amorphous Zr63Hf24Ti13 oxide was studied in ML-r²SCAN+rVV10 (remark: a learned potential made the glass), where its mass density (ρ) equals 6.31 g/cm^3.